{"compound": "SrHfSb2", "space_group": "R-3m", "system": "(0001) surface", "method": "ML-r2SCAN+rVV10", "work function [eV]": 1.88}
{"compound": "amorphous Te0.73W0.18Si0.09O2.18", "method": "ML-r2SCAN+rVV10", "remark": "a learned potential made the glass", "density [g/cm³]": 5.59}
{"compound": "HfMn15VO31", "space_group": "Pna2_1, orthorhombic", "method": "ML-r2SCAN+U", "remark": "without LO-TO splitting", "top optical phonon [cm-1]": 764}
{"compound": "Ca2Pd4GaSb3", "space_group": "P-4m2, tetragonal", "method": "ML-GGA-PBEsol", "bulk modulus [GPa]": 93}